These calculated values have been blurred a little, so none is exact.

What does approximate HSE give for the transition level below conduction band (0/-1) of N on S's site next to Ta on W's site in 2H-WS2 (P63/mmc)? 1.4 eV.
The approximate r²SCAN number for the binding energy (positive if they attract) (N_Te(-1) + N_Te(-1) → N_Te–N_Te(-2)) of N on Te's site next to N on Te's site in ZnTe (F-43m) is -0.85 eV.
According to approximate HSE, the binding energy (positive if they attract) (C_O(+6) + Ti_Hf(0) → C_O–Ti_Hf(+6)) for C on O's site next to Ti on Hf's site in HfO2 (Pca21) (remark: the host may rearrange around C_O–Ti_Hf(+6); C_O–Ti_Hf(+6) may not be converged; the host may rearrange around C_O(+6); C_O(+6) may not be converged) equals about 0.29 eV.
With exchange and correlation described by approximate HSE, the binding energy (positive if they attract) (between neutral defects) for a pair made of substitutional Ge on the Al site and substitutional F on the O site (Ge(Al)–F(O)) in α-Al2O3 is about 3.99 eV.
At the approximate PBE0 level, the transition level above valence band (+2/0) for substitutional S on the O site (S(O)) in bixbyite In2O3 is 2.14 eV.
[approximate HSE] The transition level below conduction band (+2/+1) for a pair made of N on the O site and substitutional C on the N site (N(O)–C(N)) in Si2N2O (No. 36) is 5.7 eV.
For the vacancy formation energy of vacancy-mediated vanadium diffusion on the Ta sublattice in bcc Ta (No. 229), approximate r²SCAN yields about 3.58 eV.
The binding energy (positive if they attract) (between neutral defects) for a pair made of an O vacancy defect and substitutional Ca on the Hf site (Vac(O)–Ca(Hf)) in m-HfO2 (remark: the host may rearrange around Ca_Hf(0)), according to approximate HSE, is about 6.73 eV.
What does approximate HSE give for the binding energy (positive if they attract) (between neutral defects) of a pair made of substitutional Si on the In site and substitutional Si on the In site (Si(In)–Si(In)) in cubic In2O3? 0.85 eV.
Evaluating the segregation energy (from the interior of In0.5Ga0.5P) for Ga- or In-site Fe at the In0.5Ga0.5P-on-GaAs(001) interface (2D concentration of 1.56×10¹⁴ atoms per cm²) with approximate r²SCAN gives about 0.0 eV.
Going by approximate r2SCAN with HSE06 band edges, the hole barrier for Mo3S4 on SiGe(110) (remark: this method failed its lab check) should be about 0.81 eV.
Going by approximate HSE, the transition level above valence band (0/-2) for a pair made of substitutional La on the Hf site and substitutional F on the O site (La(Hf)–F(O)) in zircon-type HfSiO4 (remark: the host may rearrange around F_O–La_Hf(-2)) should be about 5.8 eV.
Entry for diffusion of the Y(Ga)-Vac(Ga) complex in zinc-blende GaP (No. 216, q=-3): approximate r²SCAN migration barrier (in all three dimensions) = 2.59 eV.
